Surrogate-model predictions

Task: estimate the ML-estimated r2SCAN+rVV10 result for PtAl(110) deposited on SrCN₂(11-20) (remark: this method failed a lab check: work of separation).
Answer: work of separation (WoS) 1.18 J/m²